Estimates for ideal, clean interfaces

- rhombohedral Ba₃V₂O₈ (0001) deposited on cubic NaBr (100): estimated r²SCAN+rVV10 work per unit area to separate the interface into two free surfaces 0.32 J/m^2
- tetragonal GeO₂ (101) deposited on cubic K₂Pt (111): estimated r²SCAN+rVV10 work per unit area to separate the interface into two free surfaces 0.67 J/m^2
- tetragonal Ba₄Sb₂O (001) deposited on orthorhombic ZnSiN₂ (010): estimated r²SCAN+rVV10 work per unit area to separate the interface into two free surfaces 1.3 J/m^2
- trigonal CaZn₂As₂ (0001) deposited on trigonal BaMg₂Bi₂ (0001): estimated r²SCAN+rVV10 work per unit area to separate the interface into two free surfaces 0.94 J/m^2
- cubic Ge (110) deposited on cubic SiC₂N₄ (110): estimated r²SCAN+rVV10 work per unit area to separate the interface into two free surfaces 0.87 J/m^2
- hexagonal YSi₂ (101̄0) deposited on orthorhombic ZrPtGe (100): estimated r²SCAN+rVV10 work per unit area to separate the interface into two free surfaces 3.5 J/m^2
- hexagonal GaS (0001) deposited on rhombohedral RbLaO₂ (0001): estimated r²SCAN+rVV10 work per unit area to separate the interface into two free surfaces 0.21 J/m^2
- cubic Ag (100) deposited on monoclinic TiO (001): estimated r²SCAN+rVV10 work per unit area to separate the interface into two free surfaces 1.71 J/m^2
- rhombohedral LaAlO₃ (011̄2) deposited on rhombohedral KPrO₂ (101̄4): estimated r²SCAN+rVV10 work per unit area to separate the interface into two free surfaces 1.11 J/m^2
- cubic LaS (100) deposited on rhombohedral RbTmS₂ (0001): estimated r²SCAN+rVV10 (remark: this method failed a lab check: work of separation) work per unit area to separate the interface into two free surfaces 0.21 J/m^2
- orthorhombic CsO (010) deposited on tetragonal PbTiO₃ (100): estimated r²SCAN+rVV10 work per unit area to separate the interface into two free surfaces 1.42 J/m^2
- cubic PaN (100) deposited on cubic KCl (100): estimated r²SCAN+rVV10 (remark: this method failed a lab check: work of separation) work per unit area to separate the interface into two free surfaces 0.38 J/m^2
- cubic Nb (111) deposited on cubic ScF₃ (110): estimated r²SCAN+rVV10 (remark: this method failed a lab check: work of separation) work per unit area to separate the interface into two free surfaces 1.23 J/m^2
- interface between NiAl (110) and CdF₂ (110) (fluorite structure): estimated r²SCAN+rVV10 (remark: this method failed a lab check: a work of adhesion's change between two substrates) reversible work per unit area to separate the interface into two free surfaces 1.42 J/m^2
- orthorhombic Pd₃Te₂ (010) deposited on orthorhombic Co₂Si (100): estimated r²SCAN+rVV10 work per unit area to separate the interface into two free surfaces 3 J/m^2
- interface between La (001) and TaN-ended Ta₂N (101̄1) (ε-Fe2N structure): estimated r²SCAN+rVV10 (remark: this method has passed no lab check, and failed one on pairs that react) reversible work per unit area to separate the interface into two free surfaces 2.51 J/m^2
- cubic TiRe (111) deposited on tetragonal RbAgO (110): estimated r²SCAN+rVV10 (remark: this method failed a lab check: work of separation) work per unit area to separate the interface into two free surfaces 1.86 J/m^2
- orthorhombic Nb₃B₄ (001) deposited on orthorhombic PbCl₂ (001): estimated r²SCAN+rVV10 (remark: this method failed a lab check: work of separation) work per unit area to separate the interface into two free surfaces 1.5 J/m^2
- cubic LaZn (100) deposited on rhombohedral B₆O (101̄1): estimated r²SCAN+rVV10 (remark: this method failed a lab check: work of separation) work per unit area to separate the interface into two free surfaces 3.49 J/m^2
- cubic PaN (100) deposited on cubic Nb₃Sn (100): estimated r²SCAN+rVV10 work per unit area to separate the interface into two free surfaces 2.6 J/m^2
- tetragonal BaNb₄O₆ (001) deposited on cubic BaS (100): estimated r²SCAN+rVV10 (remark: this method failed a lab check: work of separation) work per unit area to separate the interface into two free surfaces 0.67 J/m^2
- hexagonal Ta₂AlC (0001) deposited on orthorhombic AlGaN₂ (110) [wurtzite (10-10)]: estimated r²SCAN+rVV10 (remark: this method failed a lab check: work of separation) work per unit area to separate the interface into two free surfaces 3.91 J/m^2
- tetragonal NbAs (101) deposited on cubic NdMg₂ (110): estimated r²SCAN+rVV10 work per unit area to separate the interface into two free surfaces 2.61 J/m^2
- cubic LaB₆ (111) deposited on hexagonal La (0001): estimated r²SCAN+rVV10 work per unit area to separate the interface into two free surfaces 2.21 J/m^2
- P63/mmc NiSb(10-11) on P-3m1 Ta2C(01-11): estimated r²SCAN+rVV10 work per unit area to separate the interface into two free surfaces 3.11 J/m^2
- cubic InP (110) deposited on cubic Ge (110): estimated r²SCAN+rVV10 work per unit area to separate the interface into two free surfaces 2.11 J/m^2
- cubic TiC (100) deposited on tetragonal NbGa₃ (001): estimated r²SCAN+rVV10 work per unit area to separate the interface into two free surfaces 2.22 J/m^2
- P63/mmc Ti2InN(10-10) on I-42d AgAlTe2(101): estimated r²SCAN+rVV10 (remark: this method failed a lab check: work of separation) work per unit area to separate the interface into two free surfaces 0.91 J/m^2
- Fd-3m SrPd2(100) on Cmc21 Bi2GeO5(100): estimated r²SCAN+rVV10 (remark: this method failed a lab check: work of separation) work per unit area to separate the interface into two free surfaces 1.65 J/m^2
- tetragonal Sn (110) deposited on cubic YAg (110): estimated r²SCAN+rVV10 work per unit area to separate the interface into two free surfaces 2.07 J/m^2
- interface between Al (111) and SrVO₃ (110) (cubic perovskite structure): estimated r²SCAN+rVV10 (remark: this method has passed no lab check, and failed one on pairs that react) reversible work per unit area to separate the interface into two free surfaces 1.27 J/m^2
- tetragonal NbP (101) deposited on cubic Pd₃Sn (100): estimated r²SCAN+rVV10 work per unit area to separate the interface into two free surfaces 3.69 J/m^2